Rough figures, taken from calculations and perturbed at random

The Al_Sc-Mg_Sc complex in cubic Sc2O3 (Ia-3) was studied in approximate HSE06 (remark: the host may rearrange around Al_Sc–Mg_Sc(+1)), where its +1/0 level relative to the VBM equals 0.68 eV.

Within approximate HSE06, a single O interstitial as a nearest neighbour of Zr occupying one La site in hexagonal La2O3 is found to have a binding energy of the -1 complex of 1.3 eV.

Sc occupying one Hf site paired with Si substituting for Hf at nearest-neighbour distance in o-HfO2 (Pca21) was studied in approximate HSE06 (remark: the host may rearrange around Sc_Hf–Si_Hf(+1)), where its pair binding energy at total charge +1 equals -0.03 eV.

Within approximate HSE06, the W_Hf-Y_Zr complex in HfZrO4 (Pc) (an ordered alloy) is found to have a binding energy (positive if they attract) (W_Hf(0) + Y_Zr(-1) → W_Hf–Y_Zr(-1)) of 0.36 eV.

Si on Ga's site next to interstitial H in hexagonal GaN was studied in approximate HSE06, where its defect-pair binding energy for Si_Ga(+1) + H_i(-1) → Si_Ga–H_i(0) equals 0.47 eV.

Within approximate HSE06, the O_N-N_i pair in wurtzite AlN is found to have a binding energy (positive if they attract) (O_N(+1) + N_i(-1) → O_N–N_i(0)) of 1.56 eV.

Within approximate HSE06, a nearest-neighbor pair of a Si_Ga substitution and a Ca_Ga substitution in beta-Ga2O3 (C2/m) is found to have a transition level above valence band (+1/0) of 0.54 eV.

A nearest-neighbor pair of a missing oxygen atom and arsenic on the silicon site in alpha-quartz SiO2 was studied in approximate HSE06 (remark: the host may rearrange around As_Si–v_O(+2); As_Si–v_O(+2) may not be converged), where its binding energy (attraction positive) for As_Si(+1) + v_O(+1) → As_Si–v_O(+2) equals 1.59 eV.

Interstitial S atoms in charge state 0 in GaAs (F-43m) (zinc-blende) was studied in approximate HSE06, where its migration enthalpy (in all three dimensions) equals 1.15 eV.